{"compound": "SbPuP2S6", "space_group": "R3", "method": "ML-r2SCAN+rVV10 and r2SCAN", "total infrared intensity [km/mol]": 4648}
{"compound": "Tb8Co3B2Ru5C12", "space_group": "C2/m", "method": "ML-r²SCAN", "resistivity times mean free path along best axis [×10⁻¹⁶ Ω m²]": 26.8}
{"compound": "CsNaCeCl₆", "space_group": "P3̄1c", "method": "ML-r²SCAN", "r2SCAN gap without the coupling [eV]": 1.98}
{"compound": "KIn₃Cr₂O₈(OH)₆", "space_group": "R3̄m", "method": "ML-HSE06", "estimated least direct gap [eV]": 4.08}